In place of calculations or measurements, all entries below give a machine-learned model's estimate of what the named method would yield. Some random noise has been added.

For C on N's site next to Pd on Si's site in beta-Si3N4 (P63/m), the pairing energy (neutral defects, isolated defects minus complex) at the surrogate HSE level of theory is about 2.09 eV.
Surrogate r²SCAN+rVV10 interfacial work of separation (both surfaces relaxed, impurity retained by the one that binds it more strongly) for TiN(001) on NaCl(001) (rock salt type) with an amount of fluorine equivalent to 1/4 ML trapped beneath the film (remark: this method failed a lab check: a work of adhesion's change between two substrates): 0.5 J/m².
This section concerns the B3V complex in silicon-I after capturing an interstitial fluorine atom, whose incremental binding energy (separate cluster and interstitial minus the combined complex, all neutral) in surrogate HSE is about 3.1 eV.
When an interface holding fluorine at an areal density of 9.9 nm^-2 between Rh(111) and WO₃(010) (monoclinic tungsten trioxide type) (remark: this method failed a lab check: a work of adhesion's change between two substrates) is treated with surrogate r²SCAN+rVV10, the interfacial work of separation is 0.6 J/m².
Note that the surrogate r²SCAN energy of segregation (dopant at the optimal interface site minus dopant in the semiconductor) for interstitial titanium at the buried interface of K-covered SiGe(110) (remark: an idealized interface) is about -2.08 eV.
Here the binding energy of the complex for neutral defects (energy cost of separating the pair) for the cobalt–chlorine complex (Co_Ga–Cl_N) in GaN (gallium nitride) is given by surrogate HSE as 2.0 eV.
For a system consisting of the Cd(0001)/LiTaO₃(11-20) (lithium niobate type) junction incorporating phosphorus at 0.36 monolayer coverage (remark: not checked against measurements), the surrogate r²SCAN relaxed separation energy per unit area is 0.26 J/m².
Property: relaxed separation work; system: the TiN(001)/PtSi(111) (MnP type) interface after the addition of magnesium impurities at 9.0e14 cm⁻² (remark: not checked against measurements); surrogate r²SCAN value: about 0.64 J/m².
The surrogate HSE trapping energy (energy released when the neutral cluster binds one more neutral interstitial) for a complex of one vacancy and one P on adjoining lattice sites in elemental silicon-I with the Au_i defect attached is 5.2 eV.
Turning to a vanadium interstitial defect complexed with a hydrogen interstitial defect in wurtzite ZnO, the surrogate HSE binding energy (positive if they attract) (between neutral defects) amounts to 1.13 eV.
Modelling Cu(001) bonded to V₂O₅(001) (shcherbinaite type) with titanium at an areal density of 7.3 nm^-2 in between (remark: not checked against measurements) with surrogate r²SCAN, one finds that the impurity-modified work of separation is 1.65 J/m².
Using surrogate r²SCAN, we find that the bulk-to-interface segregation energy for the Fe_i defect at the plane of contact between VGe₂ (CrSi2 type) and Si(110) (remark: an idealized interface) is about -2.3 eV.
With the surrogate r²SCAN functional, the interfacial dopant segregation energy for one silver atom in an interstitial position at the interface between YGa₆ and SiGe(001) (remark: an idealized interface) works out to -1.8 eV.
